Estimates for ideal, clean interfaces

We ran estimated r2SCAN+rVV10 on cubic YPt3(100) on pyrite-type PtAs2(100) (remark: this method failed a lab check: work of separation) and found that its work of separation is 2.98 J/m². We ran estimated r2SCAN+rVV10 on Fm-3m VN(100) on Fm-3m NaCl(100) (remark: this method failed a lab check: work of separation) and found that its work of separation is 0.37 J/m². When rhombohedral RbLuSe2(0001) on trigonal CaCd2Sb2(01-11) is calculated with estimated r2SCAN+rVV10, the work of separation is 0.24 J/m². When cubic Co2MnSi(111) on rock-salt KH(100) is calculated with estimated r2SCAN+rVV10 (remark: this method failed a lab check: work of separation), the work of separation is 1.13 J/m². When tetragonal HgCdTe2(100) [zincblende (110)] on tetragonal Bi2O2Se(101) is calculated with estimated r2SCAN+rVV10, the work of separation is 0.3 J/m². We ran estimated r2SCAN+rVV10 on Heusler Co2MnGe(111) on cubic CeO2(111) (remark: this method failed a lab check: work of separation) and found that its work of separation is 2.73 J/m². We ran estimated r2SCAN+rVV10 on hexagonal Re(0001) on cubic AlAs(111)B (remark: this method failed a lab check: work of separation) and found that its work of separation is 2.85 J/m². When cubic GeTe(100) on tetragonal NaMgAs(001) is calculated with estimated r2SCAN+rVV10, the work of separation is 0.53 J/m². We ran estimated r2SCAN+rVV10 on monoclinic CoGe(001) on orthorhombic La3TaO7(001) (remark: this method failed a lab check: work of separation) and found that its work of separation is 1.81 J/m². When orthorhombic V2B3(010) on monoclinic TiO(201) is calculated with estimated r2SCAN+rVV10, the work of separation is 3.91 J/m². We ran estimated r2SCAN+rVV10 on cubic Y2Ti2O7(100) on ferroelectric orthorhombic ZrO2(100) and found that its work of separation is 2.16 J/m². We ran estimated r2SCAN+rVV10 on Be(0001) on a HfN(001) substrate (remark: this method has passed no lab check, and failed one on pairs that react) and found that its work of separation is 2.63 J/m². We ran estimated r2SCAN+rVV10 on hexagonal PdTe(10-10) on TiSi2(001) (Cmcm) and found that its work of separation is 1.73 J/m². When C40 TaGe2(10-10) on cubic Rb2Se(110) is calculated with estimated r2SCAN+rVV10 (remark: this method failed a lab check: work of separation), the work of separation is 1.02 J/m². When Li(110) on a TaN-terminated Ta2N(11−21) substrate is calculated with estimated r2SCAN+rVV10 (remark: this method has passed no lab check, and failed one on pairs that react), the work of separation is 2.24 J/m². When tetragonal Ta3B2(111) on orthorhombic BaI2(001) is calculated with estimated r2SCAN+rVV10 (remark: this method failed a lab check: work of separation), the work of separation is 0.97 J/m². When cubic ThN(111) on orthorhombic BaCu2Se2(100) is calculated with estimated r2SCAN+rVV10 (remark: this method failed a lab check: work of separation), the work of separation is 2.43 J/m². When Pm-3m ScPt(110) on Pm-3m HoTl(111) is calculated with estimated r2SCAN+rVV10, the work of separation is 2.26 J/m². When hexagonal V2AlC(0001) on tetragonal CdZnTe2(100) [zincblende (110)] is calculated with estimated r2SCAN+rVV10 (remark: this method failed a lab check: work of separation), the work of separation is 2.24 J/m². We ran estimated r2SCAN+rVV10 on fcc Cu(100) on δ-Ni2Si(001) and found that its work of separation is 3.58 J/m². We ran estimated r2SCAN+rVV10 on cubic YPt3(100) on orthorhombic InBr(010) (remark: this method failed a lab check: work of separation) and found that its work of separation is 1.76 J/m². When bcc Nb(110) on rhombohedral MgPSe3(0001) is calculated with estimated r2SCAN+rVV10 (remark: this method failed a lab check: work of separation), the work of separation is 3.04 J/m². When delafossite PtCoO2(0001) on trigonal GeO2(10-10) is calculated with estimated r2SCAN+rVV10 (remark: this method failed a lab check: work of separation), the work of separation is 4.55 J/m². We ran estimated r2SCAN+rVV10 on K(110) on a Zr-terminated ZrB2(0001) substrate (remark: this method has passed no lab check, and failed one on pairs that react) and found that its work of separation is 1.3 J/m².